Predictions of a model fitted to DFT for known or invented materials (not first-principles results).

* amorphous SiO2/HfO2 with an oxide layer of 50% Ca and 50% W: ML-r2SCAN (remark: a learned potential made the glass; this method failed a lab check; the HfO2 is largely crystalline) Vth change -0.493 V
* orthorhombic Al2Co5Th [Immm]: ML-r2SCAN predicted band gap E_g 0.00 eV
* triclinic HMg2NaO9Pd3 [P-1], V(H) center: ML-r2SCAN with HSE06 band edges (remark: further charges may be stable) (0/-) level relative to the valence band maximum 1.27 eV
* (110)-oriented triclinic C4H3BrO4 surface [P-1], from the bulk band edges: ML-HSE06 ionization energy 7.18 eV
* monolayer PdSe2 on Pt(111): ML-r2SCAN+rVV10 W_ad (unrelaxed) 1.78 J m-2
* monoclinic NbO6TiV [C2/m]: ML-r2SCAN, with HSE06's ε∞ static relative permittivity 34.4
* kesterite Cu2S4SnZn, interstitial Cu diffusion, ion charge: 1, path: the easiest: ML-r2SCAN on a learned potential's paths migration barrier E_m 0.13 eV
* GaMoO2 [P2/c]: ML-r2SCAN+U Drude plasma energy ħΩ_p 3.83 eV
* Rh(111) coating on Ca-terminated orthorhombic perovskite-structured CaSnO3(010): ML-r2SCAN+rVV10 (remark: this method failed a lab check) ideal work of separation (W_sep) 1.20 J m-2
* Ta5N6(10-10)/BiPO4(0001): ML-r2SCAN+rVV10 with HSE06 band edges (remark: this method failed a lab check) E_c − E_F at the interface 1.66 eV
* amorphous Si60La35B5 oxynitride with 19% N: ML-r2SCAN+rVV10 (remark: a learned potential made the glass) modulus of elasticity 84 GPa
* amorphous SiO2/HfO2 stack with an oxide layer whose cations are 50% carbon and 50% holmium: ML-r2SCAN (remark: a learned potential made the glass; this method failed a lab check; the HfO2 is largely crystalline) Vth change -0.381 V
* glassy S0.57As0.22Te0.21: ML-r2SCAN (remark: a learned potential made the glass) static dielectric constant ε_0 12.6
* glassy S0.53As0.35Ga0.08Ge0.04: ML-HSE06 (remark: a learned potential made the glass) predicted E_gap (excl. tail states) 2.37 eV
* (111)-oriented cubic Cl6K2NaSc surface [Fm-3m]: ML-r2SCAN+rVV10 ionization energy 6.23 eV
* orthorhombic Rh2S6SiZn [Imm2]: ML-r2SCAN+rVV10 m_h* 1.45 m0